Surrogate-model predictions

[ML-r2SCAN+rVV10] hexagonal MoN(101̄1) deposited on fcc Ag(100): work of separation = 2.02 J/m2
[ML-r2SCAN+rVV10] orthorhombic FeB(001) deposited on fluorite-type NiSi₂(110): work of separation = 2.77 J/m2